Approximate values from a learned model (not calculations)

## BiOI (001)/cubic CdS (100) interface
ML-r2SCAN+rVV10 results
remark: this method failed a lab check
work of separation: 0.3 J/m²

## CdF2 (110)/CuInS2 (110) interface, fit 2
ML-r2SCAN+rVV10 results
remark: this method failed a lab check
work of separation: 1.1 J/m²

## R-3c Ti2O3(01-12) on Pnma Ca2Sn(001)
ML-r2SCAN+rVV10 results
remark: this method failed a lab check
work of separation: 1.2 J/m²

## TaO2 (110)/Ag2BaSnSe4 (010) interface
ML-r2SCAN+rVV10 results
remark: this method failed a lab check
work of separation: 0.9 J/m²

## Nd2O2S (01-11)/AgAlO2 (11-20) interface
ML-r2SCAN+rVV10 results
remark: this method failed a lab check
work of separation: 1.2 J/m²

## Cmcm CaTi2O4(001) on R-3m KSmS2(10-14)
ML-r2SCAN+rVV10 results
remark: this method failed a lab check
work of separation: 1.0 J/m²

## Ta2O5 (100)/AlBSb2 (100) [P-4m2] [zincblende (110)] interface
ML-r2SCAN+rVV10 results
remark: this method failed a lab check
work of separation: 0.9 J/m²

## ZrSi2 (001)/Sr3Sn2O7 (100) interface
ML-r2SCAN+rVV10 results
remark: this method failed a lab check
work of separation: 1.0 J/m²

## Pa-3 PtAs2(100) on P6/mmm ThIr5(0001)
ML-r2SCAN+rVV10 results
remark: this method failed a lab check
work of separation: 3.5 J/m²

## Hf (0001)/cubic GaN (110) interface
ML-r2SCAN+rVV10 results
remark: this method failed a lab check
work of separation: 3.8 J/m²

## LiCoO2 (0001)/Al4C3 (0001) interface
ML-r2SCAN+rVV10 results
remark: this method failed a lab check
work of separation: 1.1 J/m²

## hexagonal BN (0001)/CaSnF6 (01-12) interface
ML-r2SCAN+rVV10 results
remark: this method failed a lab check
work of separation: 0.2 J/m²

## Pm-3m NiAl(110) on R-3c Fe2O3(10-11)
ML-r2SCAN+rVV10 results
remark: this method failed a lab check
work of separation: 2.0 J/m²

## CoSi (100)/BaMg2Bi2 (0001) interface
ML-r2SCAN+rVV10 results
remark: this method failed a lab check
work of separation: 1.6 J/m²

## InSb (110)/Bi (0001) interface
ML-r2SCAN+rVV10 results
remark: this method failed a lab check
work of separation: 0.4 J/m²

## NaF (100)/SrTiO3 (100) interface
ML-r2SCAN+rVV10 results
remark: this method failed a lab check
work of separation: 0.9 J/m²

## Ti3InN (111)/Al5C3N (0001) interface
ML-r2SCAN+rVV10 results
remark: this method failed a lab check
work of separation: 1.9 J/m²

## CoPt (001)/Nb2GaC (10-10) interface
ML-r2SCAN+rVV10 results
remark: this method failed a lab check
work of separation: 3.3 J/m²

## K2Te (111)/rhombohedral Al2O3 (01-12) interface, fit 3
ML-r2SCAN+rVV10 results
remark: this method failed a lab check
work of separation: 0.5 J/m²

## Fm-3m CoSi2(111) on Pn-3m Cu2O(110), fit 2
ML-r2SCAN+rVV10 results
remark: this method failed a lab check
work of separation: 2.1 J/m²

## Pt (100)/trigonal SiO2 (01-11) interface
ML-r2SCAN+rVV10 results
remark: this method failed a lab check
work of separation: 1.3 J/m²

## Ni (110)/Sr2Nb2O7 (010) interface
ML-r2SCAN+rVV10 results
remark: this method failed a lab check
work of separation: 1.4 J/m²

## ZnTe (110)/Ba3P2O8 (0001) interface
ML-r2SCAN+rVV10 results
remark: this method failed a lab check
work of separation: 0.2 J/m²

## Pm-3m TaIr3(100) on Ia-3 In2O3(100)
ML-r2SCAN+rVV10 results
remark: this method failed a lab check
work of separation: 2.9 J/m²